To the reader: each result here is what a machine-learned model estimates the named functional would give, not a calculation or measurement. Some random noise has been added.

Going by ML-estimated r2SCAN, the work of separation (relaxed separated slabs minus the joined interface, per unit area, with the impurity on its preferred side) for the V(110)/V-ended 211 MAX-type V2AlC(0001) interface with an amount of O equivalent to 1/3 ML (remark: not checked against measurements) should be about 4.36 J/m2.
Based on ML-estimated r2SCAN, the impurity-modified work of separation for Ni(001) deposited over 10.4 atoms of P per square nanometre on rock salt-type TaN(001) (remark: not checked against measurements) is estimated at about 1.7 J/m².
This section concerns α-cristobalite-type SiO2(111) covered first with 9.5 Ti atoms per square nanometre and then with Ag(111) (remark: not checked against measurements), whose relaxed work of separation (cost per unit area of detaching the film, with the impurity on the more favourable face) in ML-estimated r2SCAN is about 1.5 J/m2.
With ML-estimated r2SCAN, the relaxed interfacial work of separation for an interface holding a sheet density of 3.0e14 S atoms per cm² between Cu3Au(111) and rock salt-type SrO(001) (remark: not checked against measurements) is 0.2 J/m².
